Please note that all values here are machine-learned estimates of the indicated method's results, not actual calculations or measurements. Some random noise has been added.

When a vacancy of Sr next to interstitial Li in tetragonal SrTiO3 (I4/mcm) is treated with estimated hybrid DFT (HSE06), the binding energy (positive if they attract) (between neutral defects) is 4.4 eV.
Turning to an extra nickel atom on the monolayer next to one scandium atom adsorbed on the sheet in 1L MoS₂, the estimated hybrid DFT (HSE06) binding energy (cost of moving the two defects far apart, all species neutral) amounts to 1.6 eV.
Turning to Sn on Zn's site next to interstitial Sc in zinc-blende ZnSe (F-43m), the estimated hybrid DFT (HSE06) binding energy of the complex (positive means attraction) for neutral pair from neutral constituents amounts to 1.4 eV.
Estimated hybrid DFT (HSE06) predicts the binding energy of the complex (positive = bound) for neutral pair from neutral constituents for a silicon–hydrogen defect pair (Si_{Ga}–H_{P}) in 3C-GaP to be about 1.6 eV.
Estimated binding energy of the complex for neutral pair from neutral constituents (> 0 is attractive) for a Ba–Be defect pair (Ba_Si–Be_Si) in HfSiO4 (No. 141) (estimated hybrid DFT (HSE06)): 2.1 eV.
[estimated hybrid DFT (HSE06)] The binding energy (positive if they attract) (between neutral defects) for the Si–As complex (Si_O–As_O) in α-quartz germania (P3121, no. 152) is 1.16 eV.
When the C-Ta pair (C_Ca–Ta_i) in fluorite CaF2 is treated with estimated hybrid DFT (HSE06), the binding energy (energy released on pairing) for neutral defects is about 6.9 eV.
